Machine-learning estimates, not calculations

{"formula": "Pd(111) on a Ga2O3(0001) (corundum structure) substrate", "xc": "ML-predicted r2SCAN+rVV10", "remark": "this method failed a lab check: a work of adhesion's change between two substrates", "reversible work per unit area to separate the interface into two free surfaces [J/m2]": 1.45}
{"formula": "TaB(001) [Cmcm]/HgI2(001) [P42/nmc] interface", "xc": "ML-predicted r2SCAN+rVV10", "remark": "this method failed a lab check: work of separation", "work per unit area to separate the interface into two free surfaces [J/m2]": 1.49}
{"formula": "Zr3AlN(021) [Cmcm]/NaBr(110) [Fm-3m] interface", "xc": "ML-predicted r2SCAN+rVV10", "remark": "this method failed a lab check: work of separation", "work per unit area to separate the interface into two free surfaces [J/m2]": 0.79}
{"formula": "P-3m1 Ag2BaS2(0001) on Pm-3m SrTiO3(110)", "xc": "ML-predicted r2SCAN+rVV10", "work per unit area to separate the interface into two free surfaces [J/m2]": 0.61}